In place of calculations or measurements, all entries below give a machine-learned model's estimate of what the named method would yield. Some random noise has been added.

The association energy (neutral defects, energy cost of separating the pair) that ML-predicted HSE06 assigns to the vacancy-W pair (V_La–W_i) in rhombohedral perovskite lanthanum aluminium oxide is about 9.7 eV.
Note that the ML-predicted HSE06 E_bind (neutral defects, positive = bound) for a complex of an Ag interstitial defect and As incorporated on the O sublattice in A-La2O3 is about 3.72 eV.
The ML-predicted HSE06 result for the binding energy for neutral defects (positive means attraction) of the Cu_Hf–Niᵢ pair in m-hafnia is about 5.2 eV.
The ML-predicted HSE06 binding energy Eb for neutral pair from neutral constituents (isolated defects minus complex) for a vacancy of La next to Mg on La's site in hexagonal La2O3 (P-3m1) is -0.42 eV.
With the ML-predicted HSE06 functional, the E_bind (neutral defects, positive if bound) for a P atom occupying an Al lattice site adjacent to interstitial Ti in alpha-alumina works out to 3.4 eV.
Turning to a Pt–P defect pair (Pt_i–P_Si) in quartz (silicon dioxide) (P3_221), the ML-predicted HSE06 E_bind (neutral pair from neutral constituents, positive means attraction) amounts to 2.3 eV.
ML-predicted HSE06 complex binding energy for neutral defects (positive means attraction) for N on S's site next to interstitial vanadium in zinc-blende ZnS (F-43m): about 4.23 eV.
In this work, the Eb (neutral pair from neutral constituents, energy cost of separating the pair) for the complex formed by an O interstitial and O-site As (O_i–As_O) in monoclinic ZrO2 (#14) at the ML-predicted HSE06 level is about 3.17 eV.
In this work, the binding energy (positive if they attract) (between neutral defects) for Br on O's site next to Ga on Ti's site in anatase TiO2 (I41/amd) at the ML-predicted HSE06 level is 3.37 eV.
The table lists the ML-predicted HSE06 binding energy (positive if they attract) (between neutral defects) for N on C's site next to interstitial Mn in 3C-SiC (F-43m) as 0.7 eV.
For the Sn–Ag complex (SnHf–AgHf) in o-hafnium dioxide (Pca21), we find the ML-predicted HSE06 binding energy Eb (neutral defects, > 0 is attractive) to be 0.08 eV.
For a Zn-vacancy complex in diamond (C), the binding energy of the complex (neutral pair from neutral constituents, energy released on pairing) at the ML-predicted HSE06 level of theory is about 6.6 eV.
